Estimates, from a fitted model

For each compound: ML-estimated band gap [electron-volts]; ML-estimated thermal conductivity κ [W/(m K)]
Rb0.98Na0.02AsSe2, 1.80, 0.77
NiSi2(AsO5)2, 4.56, 4.89
Mn4FeTe7O21, 2.63, 1.85
KPPbO4, 4.45, 1.43
Tl2In1.7Ga0.3SeS3, 2.31, 0.52
Na2ZnN4O8, 3.08, 1.50
Te0.1Cs0.9K2Sb, 1.06, 0.57
CdSn0.95Ru0.05As2, 0.33, 4.73